Source of all values: a machine-learned model estimating the named method's output, not calculations or measurements. Some random noise has been added.

ML-predicted r2SCAN+rVV10 relaxed film-substrate work of separation for Cu(001) on calcite-type MgCO3(10-14) with 5.9 atoms of F per square nanometre trapped beneath the film (remark: this method failed a lab check: a work of adhesion's change between two substrates): 1.0 J/m2.
The ML-predicted r2SCAN+rVV10 data give the relaxed film-substrate work of separation for a film of Pt(111) on A-type sesquioxide-type La2O3(0001) with H impurities at 4.3e14 cm⁻² at the interface (remark: this method failed a lab check: a work of adhesion's change between two substrates) as 1.4 J/m2.
Note on Ag(111) bonded to LaGaO3(010) (orthorhombic perovskite structure) with Mg impurities at 1.4e15 cm⁻² in between (remark: this method failed a lab check: a work of adhesion's change between two substrates): relaxed work of separation (cost per unit area of detaching the film, with the impurity on the more favourable face) with ML-predicted r2SCAN+rVV10 is about 1.8 J/m².
Evaluating the relaxed film-substrate work of separation for a film of Ir(111) on orthorhombic perovskite-type CaSnO3(001) with H at a coverage of 2/3 ML at the interface (remark: not checked against measurements) with ML-predicted r2SCAN gives 0.60 J/m2.
